ML estimates for materials that may not exist (not simulated directly)

With ML-r2SCAN+rVV10 with HSE06 band edges, we obtain for W(110) on BaF2(111) (fluorite structure) an n-SBH of 2.9 eV.
With ML-r2SCAN+rVV10 with HSE06 band edges, we obtain for the Ir(001)–GaN(11$\bar{2}$0) (wurtzite type) interface an n-SBH of 1.5 eV.
Calculations on the CuPd(110)–SrO-terminated SrTiO$_3$(001) (cubic perovskite type) interface with ML-r2SCAN+rVV10 with HSE06 band edges yield an n-SBH of 1.5 eV.
Calculations on Rh(111) on Zr-ended CaZrO3(010) (orthorhombic perovskite structure) with ML-r2SCAN+rVV10 with HSE06 band edges yield an n-SBH of 2.7 eV.
With ML-r2SCAN+rVV10 with HSE06 band edges, we obtain for the W(110)–Al-terminated LiAlO$_2$(101) (γ-LiAlO2 type) interface an n-SBH of 2.9 eV.
With ML-r2SCAN+rVV10 with HSE06 band edges, we obtain for the Rh(111)–YVO$_4$(100) (zircon type) interface an n-SBH of 0.7 eV.
With ML-r2SCAN+rVV10 with HSE06 band edges, we obtain for TiAl(101) on Li3PO4(010) (lithiophosphate structure) an n-SBH of 3.5 eV.
With ML-r2SCAN+rVV10 with HSE06 band edges, we obtain for the CuAu(101)–LaOBr(001) (matlockite type) interface an n-SBH of 1.8 eV.
Calculations on Na(110) on Al-ended LiAlO2(101) (γ-LiAlO2 structure) with ML-r2SCAN+rVV10 with HSE06 band edges yield an n-SBH of 1.9 eV.
With ML-r2SCAN+rVV10 with HSE06 band edges, we obtain for CoAl(110) on Pb-ended PbTiO3(100) (tetragonal perovskite structure) an n-SBH of 1.1 eV.
With ML-r2SCAN+rVV10 with HSE06 band edges, we obtain for In(101) on HfGeO4(112) (scheelite structure) an n-SBH of 2.7 eV.
Calculations on Y(0001) on ThO2(110) (fluorite structure) with ML-r2SCAN+rVV10 with HSE06 band edges yield an n-SBH of 1.5 eV.
With ML-r2SCAN+rVV10 with HSE06 band edges, we obtain for the K(110)–TiO$_2$(110) (brookite structure) interface an n-SBH of 0.2 eV.
Calculations on the Be(0001)–SnO$_2$(100) (rutile type) interface with ML-r2SCAN+rVV10 with HSE06 band edges yield an n-SBH of -0.6 eV.
With ML-r2SCAN+rVV10 with HSE06 band edges, we obtain for the Tl(0001)–LiGaO$_2$(100) (β-NaFeO2 type) interface an n-SBH of 1.8 eV.
With ML-r2SCAN+rVV10 with HSE06 band edges, we obtain for the Zr(0001)–LiF(110) (rock salt type) interface an n-SBH of 4.6 eV.
With ML-r2SCAN+rVV10 with HSE06 band edges, we obtain for the W(110)–CaTiO$_3$(100) (orthorhombic perovskite type) interface an n-SBH of 0.1 eV.
With ML-r2SCAN+rVV10 with HSE06 band edges, we obtain for the Nb(110)–HfGeO$_4$(001) (scheelite type) interface an n-SBH of 1.8 eV.
Calculations on the Cr(110)–CuAlO$_2$(01$\bar{1}$2) (delafossite type) interface with ML-r2SCAN+rVV10 with HSE06 band edges yield an n-SBH of 1.7 eV.
With ML-r2SCAN+rVV10 with HSE06 band edges, we obtain for Al(111) on WO3(−101) (monoclinic tungsten trioxide structure) an n-SBH of -0.1 eV.
With ML-r2SCAN+rVV10 with HSE06 band edges, we obtain for the Os(0001)–YAlO$_3$(001) (orthorhombic perovskite type) interface an n-SBH of 3.7 eV.
Calculations on the Ba(110)–YTaO$_4$(010) (M′-fergusonite type) interface with ML-r2SCAN+rVV10 with HSE06 band edges yield an n-SBH of 0.6 eV.
Calculations on the Cu(111)–La$_2$SiO$_5$(100) (X1 oxyorthosilicate type) interface with ML-r2SCAN+rVV10 with HSE06 band edges yield an n-SBH of 2.9 eV.
Calculations on the K(110)–BeO(10$\bar{1}$0) (wurtzite type) interface with ML-r2SCAN+rVV10 with HSE06 band edges yield an n-SBH of 3.5 eV.
Calculations on the RuAl(110)–KCl(110) (rock salt type) interface with ML-r2SCAN+rVV10 with HSE06 band edges yield an n-SBH of 2.4 eV.
Calculations on the Sb(0001)–Ta$_2$O$_5$(111) (B-type pentoxide type) interface with ML-r2SCAN+rVV10 with HSE06 band edges yield an n-SBH of 1.3 eV.
With ML-r2SCAN+rVV10 with HSE06 band edges, we obtain for the Sn(100)–LaInO$_3$(001) (orthorhombic perovskite type) interface an n-SBH of 1.4 eV.
Calculations on the Zn(0001)–Ca-terminated CaSnO$_3$(010) (orthorhombic perovskite type) interface with ML-r2SCAN+rVV10 with HSE06 band edges yield an n-SBH of 0.6 eV.
With ML-r2SCAN+rVV10 with HSE06 band edges, we obtain for the Au(111)–Ti-terminated CaTiO$_3$(010) (orthorhombic perovskite type) interface an n-SBH of 1.0 eV.
With ML-r2SCAN+rVV10 with HSE06 band edges, we obtain for the Ti(0001)–MgTiO$_3$(10$\bar{1}$4) (ilmenite type) interface an n-SBH of 0.8 eV.
Calculations on the Ni(111)–CaMoO$_4$(001) (scheelite type) interface with ML-r2SCAN+rVV10 with HSE06 band edges yield an n-SBH of 0.7 eV.
With ML-r2SCAN+rVV10 with HSE06 band edges, we obtain for the Pt(001)–LaAlO$_3$(10$\bar{1}$4) (rhombohedral perovskite type) interface an n-SBH of 2.4 eV.